According to ML-r2SCAN+rVV10 with HSE06 band edges, 1:2 ordered perovskite Ba₃MgNb₂O₉(01-11) with a tetragonal Bi₂OS₂(001) overlayer, lattice match 3 has a valence-band offset (Bi₂OS₂ minus Ba₃MgNb₂O₉) of 2.04 eV.

At the ML-r²SCAN level, orthorhombic OScSi (Cmcm) shows a bulk elastic modulus of 118 GPa.

According to ML-HSE06, the (100) face of monoclinic CaCs₃F₉Hg₂ (C2) (from the bulk band edges) has an IP of 7.02 eV.

According to ML-HSE06, Pb2NiPuO8 (Cmmm) has an estimated electronic band gap of 2.25 eV.

According to ML-r2SCAN+rVV10, orthorhombic Au₂Ce₆Cu₆Pd₃Zn (Fmmm) has a ΔH_f of -0.44 eV/atom.

At the ML-r2SCAN+rVV10 with HSE06 band edges level, the In(101)–1L WSSe (Se side down) interface (remark: this method failed a lab check) shows a Schottky barrier to the conduction band of 0.70 eV.

At the ML-r²SCAN level, tetragonal GaI₈O₈Pr₇ (P4mm) shows a ΔH_f of -2.75 eV/atom.

According to ML-r2SCAN+rVV10, the hexagonal MnBi(10-10)/tetragonal Bi₂O₂Se(103) interface (remark: this method failed a lab check) has a work of separation of 0.76 J/m2.

According to ML-r²SCAN, Ni3Sb2Pt3Au4C4 (R3m) has a ΔH_f of 0.03 eV/atom.

According to ML-r²SCAN, AlGaSb₂(110) contacted by CoSn₂ has an interfacial energy of 0.61 J/m2.

At the ML-HSE06 + SOC level, In0.8125Al0.1875As/In0.6875Al0.125Ga0.1875As0.1875P0.8125 on GaSb(001) (remark: this method failed a lab check) shows a conduction-band offset (In₀.₆₈₇₅Al₀.₁₂₅Ga₀.₁₈₇₅As₀.₁₈₇₅P₀.₈₁₂₅ minus In₀.₈₁₂₅Al₀.₁₈₇₅As) of 0.29 eV.

According to ML-r2SCAN+U, monoclinic O₅SeTi (Cm) has a rigidity modulus of 38.3 GPa.

At the ML-r2SCAN+U level, Mn(OH)Br (P-3m1) shows a high-frequency dielectric constant of 3.44.

At the ML-r2SCAN with HSE06's shift level, a-Zn₆Ge₃₃Te₂₇Se₃₄ (remark: a learned potential made the glass; this method failed a lab check) shows an estimated optical band gap (Tauc) of 0.85 eV.

At the ML-r²SCAN level, the (110) face of orthorhombic MgN₂Ti (Pna2₁) shows an IP of 4.17 eV.

At the ML-r2SCAN+rVV10 level, amorphous Hf56Co38Zr6 oxide (remark: a learned potential made the glass) shows a density (d) of 8.18 g cm⁻³.